Surrogate-model predictions

crystal & symmetry & case & theory & remark & result \\
\hline
HfO2 & Pca21 & W on Hf's site next to a vacancy of O & ML-predicted HSE & shallow levels aren't counted & transition level above valence band (-1/-2) 4.76 eV \\
α-Al$_{2}$O$_{3}$ & R$\bar{3}$c, rhombohedral & pair made of Be replacing Al and a vanadium interstitial & estimated HSE & shallow levels aren't counted & transition level above valence band (0/-1) 6.9 eV \\
HfZrO4 & Pc & Ge on Zr's site next to interstitial Fe, an ordered alloy & ML-HSE & shallow levels aren't counted & transition level above valence band (+4/+3) 1.08 eV \\
4H-SiC & P6$_{3}$mc, hexagonal & ($\mathrm{B_{C}}$–$\mathrm{O_{Si}}$) defect complex & estimated HSE & shallow levels aren't counted & transition level above valence band (0/-1) 1.99 eV \\
Si & - & ($\mathrm{Se_{Si}}$–$\mathrm{Co_{i}}$) defect complex & ML-HSE & shallow levels aren't counted & transition level above valence band (+1/0) 1.02 eV \\
β-Ga$_{2}$O$_{3}$ & - & ($\mathrm{C_{Ga}}$–$\mathrm{N_{O}}$) defect complex & ML-HSE & shallow levels aren't counted & transition level above valence band (+4/+2) 1.32 eV \\
bixbyite In$_{2}$O$_{3}$ & - & ($\mathrm{C_{In}}$–$\mathrm{Hf_{In}}$) defect complex & ML-predicted HSE & shallow levels aren't counted & transition level above valence band (+2/+1) 2.59 eV \\
GaN & - & ($\mathrm{Be_{i}}$–$\mathrm{Ni_{i}}$) defect complex & surrogate HSE & shallow levels aren't counted & transition level above valence band (+3/+2) 0.7 eV \\
Ge & - & ($\mathrm{Cl_{i}}$–$\mathrm{Mn_{i}}$) defect complex & ML-predicted HSE & shallow levels aren't counted & transition level above valence band (+1/0) 0.46 eV \\